Estimates, from a fitted model

For each compound: ML-estimated fundamental band gap [eV]; ML-estimated thermal expansion coefficient α [×10⁻⁶ K⁻¹]
RbCe<sub>2</sub>CuTe<sub>4</sub> 1.19 17.8
Ba<sub>2</sub>V<sub>1.96</sub>In<sub>0.04</sub>Te<sub>2</sub>O<sub>11</sub> 3.13 13.3
Rb<sub>2</sub>Tl<sub>2</sub>Cd<sub>3</sub>S<sub>5</sub> 2.34 19.2
Cr<sub>0.126</sub>In<sub>0.714</sub>Te 0.50 16.5
Tl<sub>3</sub>SbSe<sub>3</sub> 1.26 22.4
Eu<sub>2</sub>PSbS<sub>5</sub> (P2<sub>1</sub>, no. 4) 1.88 14.3
Cs<sub>2</sub>CdSe<sub>2</sub> 3.13 24.8
TbH<sub>3</sub>SeO<sub>6</sub> 4.95 15.2
Ba9Hf4Fe2P4O30 2.82 7.2
Mg<sub>0.8</sub>Sn<sub>0.2</sub>O 3.85 11.1
Zn0.3Mn0.7Ga2Se4 2.47 9.1
Ag<sub>2</sub>S<sub>0.85</sub>Se<sub>0.15</sub> (P2<sub>1</sub>/c, no. 14) 0.87 20.4
CsK<sub>2</sub>BSe<sub>3</sub> 2.94 30.9
SrSNb<sub>2</sub>O<sub>9</sub> 3.48 9.0
MgGeAs<sub>2</sub> 1.49 5.2
Rb<sub>4</sub>TlGaSn<sub>2</sub>S<sub>8</sub> 2.63 24.2
AlV(SO<sub>4</sub>)<sub>2</sub> 2.85 14.5
CuSbPbO<sub>1.98</sub>Te<sub>1.02</sub> 0.86 15.9
S<sub>0.1</sub>Te<sub>0.9</sub> 0.54 26.8
Si<sub>2</sub>Mn 0.62 11.0
Na<sub>2</sub>Zn<sub>2</sub>C<sub>6</sub>H<sub>4</sub>O<sub>14</sub> (P2<sub>1</sub>/c, no. 14) 4.20 20.6
Be<sub>2</sub>VBi<sub>2</sub> 0.12 11.9
Sr<sub>3</sub>N<sub>2</sub> 0.99 15.6
ZnV<sub>2</sub>O<sub>3.6</sub>Cl<sub>0.4</sub> 1.44 8.7
K<sub>2</sub>CrCuS<sub>4</sub> 1.38 25.0
Na<sub>2</sub>ZnZr<sub>2</sub>F<sub>14</sub> 7.33 15.3
Yb<sub>2</sub>MnS<sub>4</sub> 2.23 7.7
Cu2CdSrSeS3 1.57 13.1
KCuCrSe<sub>3</sub> 0.59 20.2
PtZnO<sub>2</sub> (R-3m, no. 166) 1.32 7.5
YbGdSe3 1.32 12.3
Ca<sub>0.9</sub>Co<sub>0.1</sub>O 3.90 12.6